A machine-learned model estimated all of the following values to approximate the stated functional; they are not calculations or measurements. Some random noise has been added.

Note that the ML-estimated HSE06 binding energy (drop in energy from two distant neutral defects to one neutral pair) for the first-neighbour pair formed by a single Hf atom replacing Zn and Ru at an interstitial site in wurtzite ZnO is 0.69 eV.
The ML-estimated HSE06 prediction for the defect-pair binding energy of one Sb atom in place of a host In atom and the Ti interstitial in adjacent positions in the zinc-blende InP lattice (remark: all defects neutral) is about 0.28 eV.
The ML-estimated HSE06 data give the pair dissociation energy (energy needed to split the neutral pair into isolated neutral defects) for the nearest-neighbour pair of interstitial F and the Te_O substitutional defect in In2O3 (Ia-3) as 1.26 eV.
Within ML-estimated HSE06, the complex binding energy (sum of the two neutral formation energies minus that of the neutral pair) for the S_O substitutional defect and the Pd_Ti substitutional defect side by side in anatase TiO2 comes to 1.5 eV.
With ML-estimated HSE06, the binding energy (neutral pair relative to its separate neutral parts, positive if bound) for a single Cu adatom in the first coordination shell of the Te_Se substitutional defect in monolayer WSe2 is about 0.45 eV.
